# Learned estimates of DFT results for real and hypothetical materials

With ML-r²SCAN, we obtain for VTa7N8 (P-62m, no. 189) a bulk modulus of 337 GPa.